## CoF2 (Pnma)
ML-DFT-r2SCAN results
static relative permittivity: 7

## MgS2 (Pa-3)
ML-r2SCAN0 results
static relative permittivity: 8

## orthorhombic La2SiGeO7 (Pnma, no. 62)
ML-DFT-r2SCAN results
static relative permittivity: 13

## cubic Bi6WO12 (P-43m, no. 215)
ML-DFT-HSE06 results
static relative permittivity: 45

## tetragonal Cu2TiO4 (I41/amd, no. 141)
ML-r2SCANh results
static relative permittivity: 13

## monoclinic Mg16TcAs7N24 (Pm, no. 6)
ML-DFT-r2SCAN results
static relative permittivity: 10

## cubic Si4C3 (I213, no. 199)
ML-r2SCANh results
static relative permittivity: 12

## Ag2BeGeS4 (I-4)
ML-r2SCANh results
static relative permittivity: 8

## orthorhombic TlAg31Se8S8 (Imm2, no. 44)
ML-r2SCAN and r2SCAN+rVV10 results
static relative permittivity: 16

## trigonal NaZnCrF6 (P-31c, no. 163)
ML-r2SCAN+U and HSE06 results
static relative permittivity: 5.4

## trigonal La3BiSe6 (P312, no. 149)
ML-r2SCAN and r2SCAN+rVV10 results
static relative permittivity: 23

## orthorhombic Sr2ZnF6 (Cmce, no. 64)
ML-r2SCAN0 results
static relative permittivity: 8

## triclinic O16H12CoN8 (P-1, no. 2)
ML-r2SCAN+rVV10 and HSE06 results
static relative permittivity: 4.5

## monoclinic PbB10N2H8Br2 (C2/m, no. 12)
ML-r2SCAN and r2SCAN+rVV10 results
static relative permittivity: 7

## triclinic CsRbV2Cl8O2 (P1, no. 1)
ML-r2SCANh results
static relative permittivity: 5.6

## orthorhombic HgCdSSe (Cmc21, no. 36)
ML-r2SCAN and r2SCAN+rVV10 results
static relative permittivity: 15

## monoclinic Ga5O3(AsO4)3 (C2, no. 5)
ML-DFT-r2SCAN results
static relative permittivity: 8

## rhombohedral Sr4RhO6 (R-3c, no. 167)
ML-PBEsol+U results
static relative permittivity: 18

## trigonal Ag2WSe2S2 (P32, no. 145)
ML-r2SCAN and r2SCAN+rVV10 results
static relative permittivity: 6.3

## orthorhombic Sr2PbTe3 (Immm, no. 71)
ML-r2SCAN and r2SCAN+rVV10 results
static relative permittivity: 32

## triclinic Mg6MnSnS8 (P-1, no. 2)
ML-DFT-r2SCAN results
static relative permittivity: 29

## GdY7O12 (I212121)
ML-r2SCAN and HSE06 results
static relative permittivity: 13

## trigonal KSnIO6 (P312, no. 149)
ML-DFT-HSE06 results
static relative permittivity: 7

## Zr3GeO8 (P-43m)
ML-DFT-PBEsol results
static relative permittivity: 21

## triclinic LiTlSn3S8 (P1, no. 1)
ML-r2SCANh results
static relative permittivity: 12

## triclinic MnHgTeSe (P-1, no. 2)
ML-r2SCAN and r2SCAN+rVV10 results
static relative permittivity: 14

## La2Y4Ge3S15 (Fdd2)
ML-r2SCAN and PBEsol+U results
static relative permittivity: 16

## tetragonal Li3B5O8(OH)2 (P41212, no. 92)
ML-DFT-r2SCAN results
static relative permittivity: 5.4

## CrMo2BO6 (Pnma)
ML-r2SCAN+U and HSE06 results
static relative permittivity: 10

## tetragonal Ba6ZnNi2O9 (I4mm, no. 107)
ML-r2SCAN+U, with PBEsol+U's ε∞ results
static relative permittivity: 27

## AgCdPSe4 (P4/nmm)
ML-DFT-r2SCAN results
static relative permittivity: 10

## monoclinic Yb2AlTaO6 (P21/c, no. 14)
ML-DFT-HSE06 results
static relative permittivity: 21